Machine-learning estimates for real and hypothetical materials (not calculations).

We ran ML-r2SCAN+rVV10 shifted to the HSE06 gap on ThTl<sub>2</sub>Br<sub>2</sub>Cl<sub>4</sub> in C2/m, No. 12 and found that its threshold energy for direct absorption of 1 per micrometer is 5.1 eV.
When CsH3 in R3m is calculated with ML-r2SCAN shifted to the HSE06 gap, the threshold energy for direct absorption of 1 per micrometer is 4.3 eV.
We ran ML-r2SCAN shifted to the HSE06 gap on ordered Rb<sub>2</sub>Ta<sub>0.25</sub>Nb<sub>0.75</sub>O<sub>3</sub> in P-3, No. 147 and found that its threshold energy for direct absorption of 1 per micrometer is 1.7 eV.
When TiNi<sub>2</sub>MgSi<sub>2</sub>O<sub>10</sub> in P2<sub>1</sub>/m, No. 11 is calculated with ML-r2SCAN+U shifted to the HSE06 gap, the threshold energy for direct absorption of 1 per micrometer is 2.0 eV.
We ran ML-r2SCAN+U shifted to the HSE06 gap on PdMnY<sub>2</sub>O<sub>6</sub> in R-3m, No. 166 and found that its threshold energy for direct absorption of 1 per micrometer is 1.6 eV.
We ran ML-r2SCAN+U+rVV10 shifted to the HSE06 gap on MgCs<sub>3</sub>Cl<sub>7</sub> in Pmmm, No. 47 and found that its threshold energy for direct absorption of 1 per micrometer is 3.5 eV.
We ran ML-r2SCAN+U shifted to the HSE06 gap on VNaO<sub>2</sub> in C2/m, No. 12 and found that its threshold energy for direct absorption of 1 per micrometer is 3.1 eV.
We ran ML-r2SCAN+rVV10 shifted to the HSE06 gap on CH<sub>7</sub>N<sub>7</sub>O<sub>4</sub> in Pc, No. 7 and found that its threshold energy for direct absorption of 1 per micrometer is 3.9 eV.
We ran ML-r2SCAN+U shifted to the HSE06 gap on TlF<sub>3</sub> in P4<sub>2</sub>/mnm, No. 136 and found that its threshold energy for direct absorption of 1 per micrometer is 3.9 eV.
We ran ML-r2SCAN shifted to the HSE06 gap on CaBa<sub>2</sub>H<sub>6</sub> in Cmce, No. 64 and found that its threshold energy for direct absorption of 1 per micrometer is 3.6 eV.
When Cu<sub>3</sub>Li<sub>2</sub>SbO<sub>8</sub> in R-3, No. 148 is calculated with ML-r2SCAN+U shifted to the HSE06 gap, the threshold energy for direct absorption of 1 per micrometer is 2.8 eV.
We ran ML-r2SCAN shifted to the HSE06 gap + SOC on PbCsSbI<sub>6</sub> in P312, No. 149 and found that its threshold energy for direct absorption of 1 per micrometer is 2.4 eV.
We ran ML-r2SCAN+rVV10 shifted to the HSE06 gap on GaMgBr3 in Pna21 and found that its threshold energy for direct absorption of 1 per micrometer is 4.2 eV.
When SrVTeO6 in #5 is calculated with ML-r2SCAN+U shifted to the HSE06 gap, the threshold energy for direct absorption of 1 per micrometer is 2.9 eV.
We ran ML-r2SCAN+U shifted to the HSE06 gap on BaCoF6 in C2/m and found that its threshold energy for direct absorption of 1 per micrometer is 3.9 eV.
We ran ML-r2SCAN shifted to the HSE06 gap + SOC on Ag<sub>2</sub>TlBa<sub>12</sub>SbAs<sub>3</sub>I<sub>21</sub> in Imm2, No. 44 and found that its threshold energy for direct absorption of 1 per micrometer is 1.6 eV.